Estimates, from a fitted model

Just to confirm, the room-temperature ML-estimated longitudinal sound speed of PbHf(PO4)2 is 4262 m/s.

Just to confirm, the room-temperature ML-estimated optical dielectric constant of Sr6MgCr2S5Se5 is 4.61.

Just to confirm, the room-temperature ML-estimated photoelectric threshold of Ta2S3 is 4.22 eV.

Just to confirm, the room-temperature ML-estimated volume per atom of H2C3In2 is 16.1 Å³.

Just to confirm, the room-temperature ML-estimated lattice constant of Nb2B0.96C0.04S [P63/mmc, no. 194] is 3.42 ångströms.

Just to confirm, the room-temperature ML-estimated band gap of Si4P4Rh0.1Ru0.9 is 1.72 eV.

Just to confirm, the room-temperature ML-estimated Debye temperature θ_D of zirconium nickel selenide (ZrNiSe3) is 251 K.

Just to confirm, the room-temperature ML-estimated thermal expansion coefficient α of ZrSO4 is 6.8 10⁻⁶/K.